Estimates from a network trained on simulations for real and hypothetical materials.

Calculations on the interface between crystalline HfN and a-HfO₂ with ML-r2SCAN (remark: a learned potential made the glass; this method failed a lab check) yield an effective work function (EWF) of 3.5 eV.
Calculations on Hg1 S2 Se1 Zn2 (space group Imm2) with ML-r2SCAN+rVV10 yield a predicted electronic band gap of 1.2 eV.
Calculations on Y2TaSbO8 (space group P21/m) (at 300 K) with ML-r2SCAN yield an isotopically pure lattice thermal conductivity of 5 W/m·K.
With ML-r2SCAN+rVV10 with HSE06 band edges, we obtain for Pt3Sn(111) on Hf-ended SrHfO3(101) (orthorhombic perovskite structure) an electron barrier height of 3.2 eV.
Calculations on interstitial H in CsAg5Te3 (space group P42/mnm) with ML-r2SCAN+rVV10 with HSE06 band edges (remark: further charges may be stable) yield a donor level (0/+1) above Ev of 0.5 eV.
Calculations on Bi1 P3 Se6 (space group P2₁/m) with ML-r2SCAN+rVV10 (remark: without LO-TO splitting) yield a highest optical phonon frequency at Γ of 370 1/cm.
Calculations on amorphous La37S63 with an ML model of a learned potential yield a density ρ of 5.2 g/cm^3.
With ML-r2SCAN, we obtain for the (110) surface of NdV3O9 (space group C2221) (from the bulk band edges) (remark: 4f levels left out) a valence band maximum below the vacuum level of 8.6 eV.
Calculations on the Pd(001)/YVO₄(100) interface with ML-r2SCAN+rVV10 with HSE06 band edges yield an electron barrier height of 0.7 eV.
Calculations on Ti3CrC4 (space group Pm-3m) with ML-r2SCAN yield a predicted electronic band gap of 0.0 eV.
With ML-HSE06+SOC, we obtain for In0.375Ga0.625As0.6875Sb0.3125/ZnS0.375Se0.625 on Ge(110) (remark: this method failed a lab check) a VBM of In₀.₃₇₅Ga₀.₆₂₅As₀.₆₈₇₅Sb₀.₃₁₂₅ relative to ZnS₀.₃₇₅Se₀.₆₂₅ of 1.8 eV.
With ML-r2SCAN+rVV10, we obtain for In(101) on TiSi-ended Ti5Si3(10−11) (Mn5Si3 structure) (remark: this method failed a lab check) a work of separation (WoS) of 2.1 J/m^2.
Calculations on the CoAl(110)/SrMoO₄(112) interface with ML-r2SCAN+rVV10 (remark: this method failed a lab check) yield a work of separation (WoS) of 0.8 J/m^2.
Calculations on the (10-11) surface of Li2Se2 (space group R-3m) with ML-r2SCAN yield a valence band maximum below the vacuum level of 4.4 eV.
With ML-r2SCAN, we obtain for the C3 Sc3 Ti1 (311̄) surface (space group Cm) a surface energy γ of 1.4 J/m^2.
With ML-r2SCAN+U and HSE06, we obtain for Ca2 Mn1 Nb1 O6 (space group C2/c) a total (electronic + ionic) dielectric constant of 28.